Surrogate-model predictions for real and hypothetical materials

Calculations on TlBiBr4 (C2/c) with ML-r2SCAN+rVV10 shifted to the HSE06 gap yield an optical birefringence at 589 nm of 0.080.
With ML-r2SCAN+rVV10 shifted to the HSE06 gap, we obtain for BaGe2PN5 (P212121) an optical birefringence at 589 nm of 0.047.
With ML-r2SCAN+rVV10 shifted to the HSE06 gap, we obtain for KTaMo2Se6 (P-62m) an optical birefringence at 589 nm of 1.19.
With ML-r2SCAN+rVV10 shifted to the HSE06 gap, we obtain for Br2 Sn1 (C2/m) an optical birefringence at 589 nm of 0.26.
With ML-r2SCAN+rVV10 shifted to the HSE06 gap, we obtain for Cd6 H12 N2 O7 V2 (P-1) an optical birefringence at 589 nm of 0.074.
Calculations on Fe6 La1 Pt2 Sb24 Tl1 (R-3) with ML-r2SCAN shifted to the HSE06 gap yield an optical birefringence at 589 nm of 0.32.
Calculations on Li7Cu3O8 (P-1) with ML-r2SCAN shifted to the HSE06 gap yield an optical birefringence at 589 nm of 0.82.
Calculations on Cu1 Ho2 Mg1 O5 (Pnma) with ML-r2SCAN+U shifted to the HSE06 gap yield an optical birefringence at 589 nm of 0.111.